Estimated by a model fitted to DFT

We ran surrogate HSE06 on N on C's site next to Sb on C's site in diamond (C) (remark: shallow levels aren't counted) and found that its ε(+2/+1) above the valence band maximum is 2.11 eV.
We ran estimated HSE06 on As at a Zr site paired with Ge on the Zr site in baddeleyite (ZrO2) (remark: shallow levels aren't counted) and found that its transition level above valence band (-3/-5) is 4.88 eV.
When Y on Hf's site next to interstitial N in HfO2 [Pca21] is calculated with ML-estimated HSE06 (remark: shallow levels aren't counted), the E(+1/0) − E_VBM is 2.08 eV.
When Be on C's site next to S on C's site in 4H-SiC [P63mc] is calculated with ML-estimated HSE06 (remark: shallow levels aren't counted), the thermodynamic charge transition level (+1/0) from the valence band is 0.75 eV.
When a nearest-neighbor pair of interstitial Be and Cl on the P site in ZB InP is calculated with ML-predicted HSE06 (remark: shallow levels aren't counted), the +4/+2 level relative to the VBM is 0.19 eV.
We ran surrogate HSE06 on interstitial Cl next to interstitial N in quartz-type GeO2 (remark: shallow levels aren't counted) and found that its position of the +2/+1 level above the VBM is 1.51 eV.
When a complex of Br occupying one As site and the Ga vacancy at nearest-neighbour separation in zinc-blende GaAs is calculated with ML-predicted HSE06 (remark: shallow levels aren't counted), the 0/-1 ionization level above the VBM is 0.26 eV.
When a complex of one Hf atom in place of a host Ca atom and an extra Na atom between lattice sites at nearest-neighbour separation in α-CaF2 is calculated with surrogate HSE06 (remark: shallow levels aren't counted), the ε(+2/+1) referenced to the valence band edge is 7.34 eV.
When the As_Si-Li_i complex in alpha-quartz SiO2 [P3221] is calculated with ML-HSE06 (remark: shallow levels aren't counted), the transition level above valence band (+2/+1) is 2.83 eV.
We ran surrogate HSE06 on the Si_O substitutional defect paired with Si on the Al sublattice at nearest-neighbour distance in θ-Al2O3 (remark: shallow levels aren't counted) and found that its ε(0/-1) above the valence band maximum is 4.41 eV.
We ran ML-HSE06 on the Fe_Sn-La_Sn pair in litharge-type SnO (remark: shallow levels aren't counted) and found that its transition level above valence band (+2/+1) is 0.09 eV.
We ran estimated HSE06 on the nearest-neighbour configuration of Y substituting for Si and C at a site normally held by N in β-Si3N4 (remark: shallow levels aren't counted) and found that its +3/+2 thermodynamic level (from VBM) is 0.18 eV.